crystal	method	remark	Φm,eff [eV]
Zr3Ti/a-SiO2	ML-r²SCAN	a learned potential made the glass; this method failed a lab check	3.66
PdCu/a-Al2O3	ML-r²SCAN	a learned potential made the glass; this method failed a lab check	4.74
SnRu/a-SiO2	ML-r²SCAN	a learned potential made the glass; this method failed a lab check	4.34
CoTc/a-ZrO2	ML-r²SCAN	a learned potential made the glass; this method failed a lab check	4.33
Ru3Sc/a-Al2O3	ML-r²SCAN	a learned potential made the glass; this method failed a lab check	3.96
crystalline Ti3NbC4/a-HfO2, with 2 O/nm² at the interface	ML-r²SCAN	a learned potential made the glass; this method failed a lab check	5.21
crystalline WZrC2/a-HfO2, with 7 O/nm² at the interface	ML-r²SCAN	a learned potential made the glass; this method failed a lab check	4.02
crystalline W3AlN4/a-ZrO2, with 7 O/nm² at the interface	ML-r²SCAN	a learned potential made the glass; this method failed a lab check	4.58
Re3Mn/a-Al2O3, with 4.5 O/nm² at the interface	ML-r²SCAN	a learned potential made the glass; this method failed a lab check	4.73
crystalline VW/a-ZrO2	ML-r²SCAN	a learned potential made the glass; this method failed a lab check	3.83
crystalline Mo3Zr/a-Al2O3	ML-r²SCAN	a learned potential made the glass; this method failed a lab check	3.95
Fe3Tc on amorphous HfO2	ML-r²SCAN	a learned potential made the glass; this method failed a lab check	4.19
crystalline Hf3TcC4/a-Al2O3, with 2 O/nm² at the interface	ML-r²SCAN	a learned potential made the glass; this method failed a lab check	4.38
crystalline W3YC4 on amorphous HfO2	ML-r²SCAN	a learned potential made the glass; this method failed a lab check	3.92
Hf3Zn on amorphous SiO2	ML-r²SCAN	a learned potential made the glass; this method failed a lab check	3.81
crystalline Hf3Al/a-HfO2	ML-r²SCAN	a learned potential made the glass; this method failed a lab check	3.56